Estimates for ideal, clean interfaces

compound & theory & remark & work of separation [J/m²] \\
\hline
trigonal Ta2C(0001) on an InSe(0001) [P63/mmc] substrate & ML-estimated r²SCAN+rVV10 & this method failed a lab check: work of separation & 2 \\
orthorhombic Ni2Si(100) on an orthorhombic PtSi(011) substrate & ML-estimated r²SCAN+rVV10 & - & 3.1 \\
P63/mmc Zr(10-11) on P4/mmm CoPt(100) & ML-estimated r²SCAN+rVV10 & - & 5 \\
β-Co(110) on a tetragonal CuGaSe2(110) substrate & ML-estimated r²SCAN+rVV10 & this method failed a lab check: work of separation & 1.9 \\
monoclinic Cu2SiSe3(010) on a monoclinic SrNb2O6(010) substrate & ML-estimated r²SCAN+rVV10 & - & 0.7 \\
Li(110) on LaScO3(001) (orthorhombic perovskite structure) & ML-estimated r²SCAN+rVV10 & this method failed a lab check: a work of adhesion's change between two substrates & 1.1 \\
face-centered cubic Ag(110) on an orthorhombic BaI2(001) substrate & ML-estimated r²SCAN+rVV10 & this method failed a lab check: work of separation & 0.6 \\
hexagonal Co(0001) on an orthorhombic Ca2Sn(100) substrate & ML-estimated r²SCAN+rVV10 & this method failed a lab check: work of separation & 1.6 \\
orthorhombic Y3TaO7(010) on a cubic RbI(100) substrate & ML-estimated r²SCAN+rVV10 & - & 0.6 \\
monoclinic Pd5B2(100) on a bct In(101) substrate & ML-estimated r²SCAN+rVV10 & - & 2.6 \\
trigonal Co2AlSi2(11-20) on a cubic TaC(100) substrate & ML-estimated r²SCAN+rVV10 & - & 2.3 \\
I4/m Zr5Te4(110) on Fm-3m ScS(100) & ML-estimated r²SCAN+rVV10 & - & 1 \\
cubic Ge(110) on a tetragonal SnF4(001) substrate & ML-estimated r²SCAN+rVV10 & - & 0.5 \\
L12 ThRh3(100) on a bcc Cr(100) substrate & ML-estimated r²SCAN+rVV10 & - & 6.3 \\
Cu3Au(111) on a PbO(001) substrate & ML-estimated r²SCAN+rVV10 & this method failed a lab check: a work of adhesion's change between two substrates & 0.9 \\
P6/mmm YGa2(10-11) on Pm-3m LaAlO3(110) & ML-estimated r²SCAN+rVV10 & this method failed a lab check: work of separation & 1.7 \\
Pnma MgB4(100) on I222 Ag2BaSnSe4(010) & ML-estimated r²SCAN+rVV10 & - & 0.6 \\
hexagonal LaGa2(10-12) on an orthorhombic IrSi(011) substrate & ML-estimated r²SCAN+rVV10 & - & 2.5 \\
body-centered cubic Mo(100) on a hexagonal ZnS(10-10) [4H polytype] substrate & ML-estimated r²SCAN+rVV10 & this method failed a lab check: work of separation & 2.2 \\
P63/mmc Pt2Si3(0001) on I41/a SrWO4(112) & ML-estimated r²SCAN+rVV10 & this method failed a lab check: work of separation & 0.8 \\
Ca(111) on a Sr-terminated SrZrO3(101) substrate & ML-estimated r²SCAN+rVV10 & this method failed a lab check: a work of adhesion's change between two substrates & 0.9 \\
rhombohedral Pt3Te4(0001) on a cubic FeNi3(100) substrate & ML-estimated r²SCAN+rVV10 & - & 2.1 \\
Be(0001) on Co-ended CoSi(111) (FeSi structure) & ML-estimated r²SCAN+rVV10 & this method has passed no lab check, and failed one on pairs that react & 2.9 \\
Tl(0001) on an Y2Si2O7(111) substrate & ML-estimated r²SCAN+rVV10 & this method failed a lab check: a work of adhesion's change between two substrates & 0.5 \\